Crystal	Symmetry	Theory	Enthalpy of formation [eV/atom]
HoUTi2Cd2	Fmmm	ML-DFT (r2SCAN)	-0.05